Approximate values from a learned model (not simulated directly):

Within ML-r2SCAN, monoclinic Mg-Cu-Ni-Sn compound MgCuNiSn3 (C2/c) is found to have an unscreened plasma frequency of 5.05 eV.